Estimated by a model fitted to DFT

Crystal  Method  Remark  Work of separation [J/m²]
film of Pt2Si3(10-10) [P63/mmc] on titanium nitride (100) [Fm-3m]  ML-r2SCAN+rVV10  -  1.55
I4/mcm Co2B(110) on P4/mmm FePt(001)  ML-r2SCAN+rVV10  -  4.38
film of yttrium oxyfluoride (0001) [R-3m] on calcium tungstate (112) [I41/a]  ML-r2SCAN+rVV10  -  0.85
film of YCu5(10-10) [P6/mmm] on hafnium(10-10) [P63/mmc]  ML-r2SCAN+rVV10  -  3.8
film of iron(110) [Im-3m] on tantalum nitride (100) [Fm-3m]  ML-r2SCAN+rVV10  -  3.19
film of niobium arsenide (001) [I41md] on YbIn(111) [Pm-3m]  ML-r2SCAN+rVV10  -  2.82
film of ThGe(100) [Fm-3m] on ruthenium ditelluride (100) [Pa-3]  ML-r2SCAN+rVV10  this method failed a lab check: work of separation  1.23
film of neodymium monoselenide (100) [Fm-3m] on InGaO3(11-20) [P63/mmc]  ML-r2SCAN+rVV10  this method failed a lab check: work of separation  2.31
film of Al2Ge2O7(11-1) [C2/c] on lithium bromide (110) [Fm-3m]  ML-r2SCAN+rVV10  -  0.6
film of dinickel silicide (001) [Pnma] on hafnium oxide (011) [Pbca]  ML-r2SCAN+rVV10  this method failed a lab check: work of separation  1.71
film of molybdenum dioxide (100) [P42/mnm] on NdZn(100) [Pm-3m]  ML-r2SCAN+rVV10  -  2.66
film of MnIr(110) [P4/mmm] on Mo3Ge(111) [Pm-3n]  ML-r2SCAN+rVV10  -  4.4
film of pentamolybdenum trisilicide (100) [I4/mcm] on actinium oxide (0001) [P-3m1]  ML-r2SCAN+rVV10  this method failed a lab check: work of separation  1.6
film of KPrO2(0001) [R-3m] on Ag2BaGeS4(110) [I-42m]  ML-r2SCAN+rVV10  -  0.69
film of indium arsenide (100) [F-43m] on NdSF(001) [P4/nmm]  ML-r2SCAN+rVV10  -  0.42
film of TbZn(111) [Pm-3m] on Cr3C(010) [Pnma]  ML-r2SCAN+rVV10  -  4.01
film of scandium diboride (10-11) [P6/mmm] on MgAu(110) [Pm-3m]  ML-r2SCAN+rVV10  -  2.46
film of cobalt aluminide (110) [Pm-3m] on tungsten carbide (11-20) [P-6m2]  ML-r2SCAN+rVV10  -  4.15
film of V3Ge(100) [Pm-3n] on osmium monosilicide (100) [P213]  ML-r2SCAN+rVV10  this method failed a lab check: work of separation  5.23
film of zirconium(10-11) [P63/mmc] on molybdenum dioxide (10-1) [P21/c]  ML-r2SCAN+rVV10  -  4.25
film of ruthenium dioxide (100) [P42/mnm] on trinickel phosphide (110) [I-4]  ML-r2SCAN+rVV10  -  1.68
Immm Nb3B4(001) on P6/mmm SrAg5(10-10)  ML-r2SCAN+rVV10  -  2.64
N-terminated Ti3AlN(111) covered by copper(001)  ML-r2SCAN+rVV10  this method has passed no lab check, and failed one on pairs that react  2.84
film of palladium(110) [Fm-3m] on BiCuS2(001) [Pnma]  ML-r2SCAN+rVV10  this method failed a lab check: work of separation  1.98